These calculated values have been blurred a little, so none is exact

Calculations on the V_O defect directly beside an empty O lattice site in rock-salt MgO with approximate HSE06 yield a complex binding energy for total charge +2 of 0.14 eV.
With approximate HSE06, we obtain for a vacant C site beside Ga substituting for Si in 4H-SiC a complex binding energy, Ga_Si(-1) + v_C(+1) → Ga_Si–v_C(0) of 1.88 eV.
Calculations on Be substituting for Ga as a nearest neighbour of a single Be atom replacing Ga in zinc-blende GaSb with approximate HSE06 yield a binding energy of the complex formed via Be_Ga(-1) + Be_Ga(-1) → Be_Ga–Be_Ga(-2) of -0.43 eV.
Calculations on H at an interstitial site next to an interstitial H atom in corundum (Al2O3) with approximate HSE06 yield a binding energy (positive if they attract) (between neutral defects) of 3.95 eV.